Likewise, Cs2AgBiBr2.8I3.2 possesses an ML-estimated forbidden gap of 2.71 eV.

The ML-estimated bandgap of La4HoSbO9 is 3.2 electron volts at ambient temperature.

At ambient conditions the ML-estimated band gap of the hafnium gallium silver sulfide HfGaAgS4 [Imma, no. 74] is 2.52 electron-volts.

The accepted ML-estimated band gap E_g of the barium neodymium gold selenide BaNdAuSe3 is 2.1 electron-volts.

Here, MgP3Se has an ML-estimated band gap of 1.97 eV.

Room-temperature ML-estimated band gap of Rb0.3Cs2.7Nb2AsSe11: 1.7 eV

Example 2.3. the potassium tin gold oxide KSn2AuO6 (R3c, no. 161) has an ML-estimated band gap of 2.22 eV.

The ML-estimated fundamental gap of Li0.8K0.2AlSiO4 at room temperature is 7.87 eV.